Estimates, from a fitted model

For each compound: ML-estimated atomic volume [Å³]; ML-estimated thermal conductivity k [W/(cm K)]; ML-estimated melting point [K]; ML-estimated formation enthalpy [eV/atom]
Ca6Ir2PtI2O12: 14.77, 0.016, 1624, -2.15
TiTe9H18C5: 16.56, 0.019, 495, -0.03
Ba2LiBiS6: 25.6, 0.0070, 1159, -1.31
BaAlB4H3O10: 9.92, 0.022, 979, -2.54
AlH9C3POCl3: 13.78, 0.017, 333, -0.56
K5CoHO4: 18.48, 0.012, 939, -1.44
Zn2CuH2Pb2ClO2: 16.24, 0.013, 795, -0.79
ZrMnKF7: 14.45, 0.015, 1078, -3.55
CsTe5H4SeS3N: 23.6, 0.0058, 567, -0.20
LaSr6IO7: 19.65, 0.014, 2149, -3.09
RbMnAg3C6N6: 19.57, 0.012, 606, 0.16
Rb6Li3GaSb4: 35.5, 0.0077, 898, -0.57
PtAu2Cl8: 25.2, 0.012, 485, -0.41
GeH4O9Ti2Tl: 11.32, 0.013, 940, -1.98
HoSi2Ru3: 15.36, 0.15, 2123, -0.75
KCaCo2F7 (Fd-3m): 13.71, 0.020, 1225, -2.96
LuCo3Ni: 13.75, 0.19, 1497, -0.28
AgNi2TeO6: 11.20, 0.031, 1389, -1.09
La5Ti2CuSe5O7: 18.47, 0.018, 1823, -2.89
ordered K2.5Na0.5S2BrO6: 17.94, 0.010, 879, -1.92
NaRhCl4 (I4/mcm): 23.5, 0.015, 653, -1.22
Y2Te2S: 29.4, 0.016, 1764, -1.87
Ho2NiB10: 9.48, 0.25, 2461, -0.54
AlH5C5O3N: 11.18, 0.025, 566, -0.70
H2NaO4V (Pnma): 11.23, 0.020, 715, -1.85
ordered Na1.5Li1.5RhF6: 11.83, 0.017, 977, -2.60
La5Zr2ZnS5O7: 17.82, 0.018, 1949, -3.14
AgH8C5Cl2O2 (P-1): 11.30, 0.013, 397, -0.30
Cr3H9Br3Cl4O4: 15.29, 0.015, 567, -1.11
Ga2H6C3As3O9: 12.52, 0.020, 618, -1.05
RbC4O3N0.4I1.6H4Br: 17.31, 0.011, 520, -0.68
Sr2HoNbO6: 14.01, 0.024, 2695, -3.42